ML estimates for known or invented materials:

We ran ML-DFT (r2SCAN) on amorphous Fe82Si18 oxide (remark: a learned potential made the glass) and found that its static dielectric constant is 11.9.